| compound | symmetry | method | effective mass of a hole (m*_h) [m₀] |
|---|---|---|---|
| orthorhombic Cs4MgCdBr4Cl4 | Pnma, no. 62 | ML-r2SCAN+rVV10 | 6.1 |